Estimates from a network trained on simulations for possibly hypothetical materials (not first-principles results)

- orthorhombic scandium tantalum niobium oxide (Sc₄Ta₃NbO₁₆) (Pnc2): ML-r²SCAN shifted to the HSE06 gap efficiency of an ideal solar cell 0.5 μm thick by direct absorption 0.0 %
- orthorhombic C₆H₅ClIB (P2₁2₁2₁): ML-r²SCAN+rVV10 shifted to the HSE06 gap efficiency of an ideal solar cell 0.5 μm thick by direct absorption 0.0 %
- monoclinic barium actinium iron oxide (Ba₆Ac₂Fe₄O₁₅) (Cc): ML-r²SCAN+U shifted to the HSE06 gap efficiency of an ideal solar cell 0.5 μm thick by direct absorption 0.2 %
- orthorhombic rhodium gallium fluoride (Rh₃GaF₆) (Pmc2₁): ML-r²SCAN shifted to the HSE06 gap efficiency of an ideal solar cell 0.5 μm thick by direct absorption 22.1 %
- tetragonal calcium nickel fluoride (CaNiF₄) (I4/mcm): ML-r²SCAN shifted to the HSE06 gap efficiency of an ideal solar cell 0.5 μm thick by direct absorption 0.0 %
- hexagonal Y₃(BTe₃)Se₃ (P6₃/mmc): ML-r²SCAN shifted to the HSE06 gap efficiency of an ideal solar cell 0.5 μm thick by direct absorption 16.6 %
- CsTlV2Ge2Cl12 (P21/c): ML-r²SCAN+U+rVV10 shifted to the HSE06 gap efficiency of an ideal solar cell 0.5 μm thick by direct absorption 10.9 %
- rhombohedral lithium cerium scandium sulfide (Li₄Ce₃ScS₈) (R-3m): ML-r²SCAN+rVV10 shifted to the HSE06 gap efficiency of an ideal solar cell 0.5 μm thick by direct absorption 13.9 %
- orthorhombic strontium lanthanum lithium oxide (SrLaLiO₃) (Cmcm): ML-r²SCAN+rVV10 shifted to the HSE06 gap efficiency of an ideal solar cell 0.5 μm thick by direct absorption 0.0 %
- ScCr3O9 (Cc): ML-r²SCAN+U shifted to the HSE06 gap efficiency of an ideal solar cell 0.5 μm thick by direct absorption 19.7 %
- monoclinic C₁₆H₁₃Cl₂As₃S (C2/c): ML-r²SCAN+rVV10 shifted to the HSE06 gap efficiency of an ideal solar cell 0.5 μm thick by direct absorption 1.3 %
- monoclinic YHf₂Ag₄Bi₃Se₁₂ (P2₁/c): ML-r²SCAN+rVV10 shifted to the HSE06 gap efficiency of an ideal solar cell 0.5 μm thick by direct absorption 20.4 %
- tetragonal lithium beryllium silver chloride (Li₇Be₂AgCl₁₂) (P-42m): ML-r²SCAN shifted to the HSE06 gap efficiency of an ideal solar cell 0.5 μm thick by direct absorption 0.0 %
- monoclinic GaAsO₄·H₂O (C2/c): ML-r²SCAN shifted to the HSE06 gap efficiency of an ideal solar cell 0.5 μm thick by direct absorption 0.1 %
- Ba3Gd9I4O24 (R-3): ML-r²SCAN shifted to the HSE06 gap efficiency of an ideal solar cell 0.5 μm thick by direct absorption 10.9 %
- tetragonal ZnIn₇Cl₂F₁₇ (I-4m2): ML-r²SCAN shifted to the HSE06 gap efficiency of an ideal solar cell 0.5 μm thick by direct absorption 0.8 %
- monoclinic C₁₄F₁₄MnN₁₀ (P2₁/c): ML-r²SCAN+rVV10 shifted to the HSE06 gap efficiency of an ideal solar cell 0.5 μm thick by direct absorption 0.2 %
- monoclinic Pb₂Ni(YO₃)₂ (C2/m): ML-r²SCAN shifted to the HSE06 gap efficiency of an ideal solar cell 0.5 μm thick by direct absorption 2.2 %
- monoclinic francium indium oxide (Fr₈In₂O₇) (P2₁/c): ML-r²SCAN+rVV10 shifted to the HSE06 gap efficiency of an ideal solar cell 0.5 μm thick by direct absorption 4.5 %
- monoclinic SrY₂CO₆ (P2₁/c): ML-r²SCAN shifted to the HSE06 gap efficiency of an ideal solar cell 0.5 μm thick by direct absorption 0.1 %
- monoclinic PH₂₅C₂₁O₇ (C2/c): ML-r²SCAN+rVV10 shifted to the HSE06 gap efficiency of an ideal solar cell 0.5 μm thick by direct absorption 0.0 %
- trigonal thallium cadmium sodium bromide (TlCdNaBr₆) (P-31c): ML-r²SCAN+rVV10 shifted to the HSE06 gap efficiency of an ideal solar cell 0.5 μm thick by direct absorption 12.2 %
- tetragonal strontium gold oxide (Sr₅Au₂O₈) (I4/mmm): ML-r²SCAN shifted to the HSE06 gap efficiency of an ideal solar cell 0.5 μm thick by direct absorption 0.9 %
- orthorhombic barium neodymium indium oxide (Ba₂NdInO₅) (Cmc2₁): ML-r²SCAN shifted to the HSE06 gap efficiency of an ideal solar cell 0.5 μm thick by direct absorption 0.2 %